Estimates, from a fitted model

Columns: ML-estimated static relative permittivity; ML-estimated energy gap [eV]
Cu2O3 is 14.5 1.04
gadolinium tantalum tin oxide GdTaSnO6 is 20.5 4.36
Cs3Mo12PO40 is 18.0 2.38
DyNa3O8P2 is 8.8 7.00
sodium niobium arsenide Na7NbAs4 is 11.0 1.27
bismuth gallium oxide Bi0.0184Ga0.9016O is 9.3 3.34
holmium calcium manganese oxide Ho0.7Ca0.3MnO3 is 20.0 1.46
potassium manganese zinc telluride K6MnZn3Te7 is 9.0 2.40
platinum iodide PtI is 9.6 1.10
NbVC2O8 is 10.8 2.47
barium indium vanadium oxide Ba2InVO6 is 18.7 2.59
NdTeTaO6 is 21.3 3.84
lanthanum aluminum phosphide La2AlP3 is 22.2 1.01
Co7Ni2F21 is 5.5 4.17
potassium gallium sulfide KGaS2 is 8.5 3.65
silver tantalum niobium oxide AgTa0.27Nb0.73O3 is 275 2.78
NdTiNbO6 is 34.7 3.54
Sr3InAsS3 is 14.0 1.97
potassium magnesium vanadium oxide KMgVO4 is 7.2 3.56
Na2Ni2Se3O9 is 7.2 3.91
samarium iron oxide Sm1.96Fe0.04O3 is 18.0 4.33
cerium niobium ruthenium oxide CeNbRuO6 is 26.1 1.31
Eu2Ge3SBr14 is 6.8 2.92
LiSc(TeO3)2 is 12.9 4.20